Approximate values from a learned model for possibly hypothetical materials:

formula; symmetry; case; theory; result
B3 F1 Fe3 In6 Na1 O30 Si6; R3m; interstitial F (F(i)) diffusion, ion charge: -1, path: the easiest; ML-r²SCAN+U on a learned potential's paths; Em 1.23 eV
Cu3 S11 Sc8 Y2; Pmmm; -; ML-DFT (r2SCAN); ωp 3.34 eV
La6RuRh2Pd; R3; -; ML-DFT (r2SCAN); ωp 2.34 eV
Ag1 I3 Tl2; R-3; -; ML-r²SCAN+rVV10; hole eff. mass 1.10 m0